Al2Ru2O7 (C2/c, No. 15) by ML-r2SCAN and HSE06 -> total intensity of the IR-active modes 11891 km/mol